Surrogate-model predictions

Compound & Theory & Remark & Result \\
\hline
rhombohedral Bi(01-12) covered by tetragonal ZrH2(112) & surrogate r2SCAN+rVV10 & - & work per unit area to separate the interface into two free surfaces 1.63 J/m² \\
rhombohedral RbTmS2(10-14) covered by cubic VH2(110) & surrogate r2SCAN+rVV10 & this method failed a lab check: work of separation & work per unit area to separate the interface into two free surfaces 1.28 J/m² \\
rhombohedral KLuS2(10-14) covered by tetragonal CoPt(100) & surrogate r2SCAN+rVV10 & this method failed a lab check: work of separation & work per unit area to separate the interface into two free surfaces 1.33 J/m² \\
I41md NbP(101) on C2/m TaAs2(20-1) & surrogate r2SCAN+rVV10 & - & work per unit area to separate the interface into two free surfaces 2.14 J/m² \\
high-temperature BaGeO3(001) covered by body-centered cubic Mo(100) & surrogate r2SCAN+rVV10 & this method failed a lab check: work of separation & work per unit area to separate the interface into two free surfaces 1.18 J/m² \\
tetragonal NbRu(101) covered by hexagonal NiAs(10-11) & surrogate r2SCAN+rVV10 & - & work per unit area to separate the interface into two free surfaces 3.52 J/m² \\
D0a Cu3Al(021) covered by tetragonal NbRu(110) & surrogate r2SCAN+rVV10 & - & work per unit area to separate the interface into two free surfaces 3.95 J/m² \\
In(101) on CeO2(110) (fluorite structure) & surrogate r2SCAN+rVV10 & this method failed a lab check: a work of adhesion's change between two substrates & reversible work per unit area to separate the interface into two free surfaces 1.28 J/m² \\
hexagonal Zr(10-11) covered by hexagonal PdTe(10-10) & surrogate r2SCAN+rVV10 & - & work per unit area to separate the interface into two free surfaces 3.25 J/m² \\
monoclinic Sc2Si2O7(010) covered by cubic ZrN(100) & surrogate r2SCAN+rVV10 & this method failed a lab check: work of separation & work per unit area to separate the interface into two free surfaces 1.68 J/m² \\
orthorhombic perovskite SrNbO3(010) covered by cubic TbHg(100) & surrogate r2SCAN+rVV10 & - & work per unit area to separate the interface into two free surfaces 2.49 J/m² \\
cementite-type Cr3C(010) covered by B2 TmTl(111) & surrogate r2SCAN+rVV10 & - & work per unit area to separate the interface into two free surfaces 3.53 J/m² \\